1. Ce₄O₅S (space group P2₁2₁2₁): ML-r2SCAN+rVV10 shifted to the HSE06 gap static refractive index n(0) 2.14
2. potassium lithium iridium fluoride K₂LiIrF₆ (space group Fm3̄m): ML-r2SCAN shifted to the HSE06 gap static refractive index n(0) 1.565
3. NaGe₃NbO₉ (space group P6̄c2): ML-r2SCAN shifted to the HSE06 gap static refractive index n(0) 1.76
4. TlKSeO₄ (space group Cmcm): ML-r2SCAN shifted to the HSE06 gap static refractive index n(0) 1.78
5. C₄₀H₁₆Cl₂N₈O₂ (space group C2): ML-r2SCAN+rVV10 shifted to the HSE06 gap static refractive index n(0) 2.24
6. CsCoS₂O₈ (space group P1̄): ML-r2SCAN shifted to the HSE06 gap static refractive index n(0) 1.78
7. In₂TeSe₄ (space group R3̄m): ML-r2SCAN+rVV10 shifted to the HSE06 gap static refractive index n(0) 3.23
8. cesium barium sodium bromide CsBaNaBr₄ (space group R3): ML-r2SCAN+rVV10 shifted to the HSE06 gap static refractive index n(0) 1.68
9. lithium gold oxide Li₃AuO₃ (space group P4₂/mnm): ML-r2SCAN shifted to the HSE06 gap static refractive index n(0) 2.02
10. Ag₂TeSeO₂ (space group P4/mbm): ML-r2SCAN+rVV10 shifted to the HSE06 gap static refractive index n(0) 2.69
11. SrO₃F (space group P2₁/m): ML-r2SCAN shifted to the HSE06 gap static refractive index n(0) 1.79
12. NiSr₂Ge₂O₇ (space group P4̄2₁m): ML-r2SCAN+U shifted to the HSE06 gap static refractive index n(0) 1.73